Pd(001) bonded to monoclinic tungsten trioxide-structured WO₃(010) was studied in ML-r2SCAN+rVV10 with HSE06 band edges, where its Schottky barrier height for electrons equals 0.11 eV.

orthorhombic Fe₃Pd₃Ga₂ in Cmcm was studied in ML-r²SCAN, where its estimated VBM–CBM gap equals 0.00 eV.

Within ML-r2SCAN+rVV10, amorphous Al54Y22Si20La4 oxide (remark: a learned potential made the glass) is found to have an energy of formation of -3.35 eV per atom.

cubic Rb₅P₅Se₆S₅O₄ in F4̄3m was studied in ML-r2SCAN+rVV10, where its estimated VBM–CBM gap equals 2.53 eV.

Within ML-r²SCAN, rhombohedral CaSn₂O₂N₂ in R3c is found to have an α_V/3 at room temperature of 5.7 10⁻⁶/K.

Within ML-GGA-PBEsol, tetragonal SeSrSb in I4/mmm is found to have a K_0 of 45.0 GPa.

Within ML-HSE06 with spin–orbit coupling, the In₀.₃₇₅Ga₀.₆₂₅As₀.₇₅P₀.₂₅–GaAs₁₋ₓSbₓ (x = 0.5) heterointerface grown on GaSb(001) (remark: this method failed a lab check) is found to have a VBO (In₀.₃₇₅Ga₀.₆₂₅As₀.₇₅P₀.₂₅ relative to GaAs₀.₅Sb₀.₅) of -0.26 eV.

Within ML-r²SCAN, tetragonal Sc₅Mg₄Ga in P4/mmm is found to have an enthalpy of formation of -0.17 eV per atom.

Within ML-r²SCAN, v_O (q = 0) in monoclinic C₁₄H₉N₃O₃ in P2₁ (under oxygen-rich conditions) is found to have an E_f of 1.68 eV.

Within ML-r²SCAN, the (301) facet of orthorhombic Ir₂Rh in Pnma is found to have a γ_surf of 2.63 J m⁻².

Within ML-r2SCAN+rVV10, Va_S (q = 0) in orthorhombic K₂VSbSeS₄ in Pnma (under sulfur-rich conditions) is found to have an E_f of 1.66 eV.

Ta_Ti in orthorhombic MgTi₂O₅ (magnesium dititanate) in Cmcm (optimal growth conditions for forming the defect) was studied in ML-r2SCAN with HSE06 band edges (remark: further charges may be stable), where its defect formation energy E^f for a mid-gap Fermi level equals -1.29 eV.

Within ML-r2SCAN with hybrid band edges, amorphous Ta0.9In0.1O2.4 on monolayer MoS2 (remark: a learned potential made the glass; this method failed a lab check) is found to have an electron injection barrier of 1.12 eV.

Within ML-HSE06 with spin–orbit coupling, the InₓAl₁₋ₓAs (x = 0.5)–In₀.₁₈₇₅Al₀.₀₆₂₅Ga₀.₇₅As₀.₅Sb₀.₅ heterointerface grown on ZnS₀.₂₅Te₀.₇₅(110) (remark: this method failed a lab check) is found to have a VBO (In₀.₅Al₀.₅As relative to In₀.₁₈₇₅Al₀.₀₆₂₅Ga₀.₇₅As₀.₅Sb₀.₅) of -0.72 eV.

a-Se₀.₇₅As₀.₁₃Sb₀.₁₂ was studied in an ML model of a learned potential, where its ρ equals 4.55 g/cm3.

a-W₀.₆₇La₀.₃₃Ox was studied in ML-r2SCAN+rVV10 (remark: a learned potential made the glass), where its energy of formation equals -2.72 eV per atom.